ML-DFT-r2SCAN gives Zr₃C₂O₂ [R3̄m] a plasma frequency of 2.10 eV. ML-DFT-r2SCAN gives Sc₈InAl₂ [P4/ncc] a plasma frequency of 1.67 eV. ML-DFT-r2SCAN gives Ca2Pd3InAl4 [P-4m2] a plasma frequency of 5.21 eV. ML-DFT-r2SCAN gives Sc₅CoPt₄ [P4/mmm] a plasma frequency of 5.47 eV. ML-DFT-r2SCAN predicts that Sc₂HfGaSb [P4/mmm] has a plasma frequency of 3.60 eV. ML-DFT-r2SCAN gives Y₃ScSi₃ [Pbcm] a plasma frequency of 1.63 eV. ML-r2SCAN+rVV10 gives Ba₃PtBi₃ [C2/m] a plasma frequency of 1.81 eV. ML-DFT-r2SCAN predicts that BaZn₅ [I4/mcm] has a plasma frequency of 4.06 eV. ML-DFT-r2SCAN gives Hf₂Sc₁₄CN₁₀ [P4̄2m] a plasma frequency of 2.96 eV. ML-DFT-r2SCAN gives Y₃RuGe₃ [C2/m] a plasma frequency of 2.12 eV. ML-DFT-r2SCAN gives Sc₃B₅Sb [Cmcm] a plasma frequency of 3.30 eV. ML-r2SCAN, from the Fermi surface predicts that Ni₃Pt [Pm3̄m] has a mean plasma frequency of 6.77 eV. ML-DFT-r2SCAN gives La9Ti14Si4Ag6W6 [C2/m] a plasma frequency of 1.67 eV. ML-DFT-r2SCAN predicts that Mg₂TiPt₃Ge₄ [P4̄m2] has a plasma frequency of 3.68 eV. ML-DFT-r2SCAN gives La5Hf3 [Cmmm] a plasma frequency of 3.31 eV. ML-DFT-r2SCAN gives Ca3Rh4In4 [I-43m] a plasma frequency of 2.49 eV.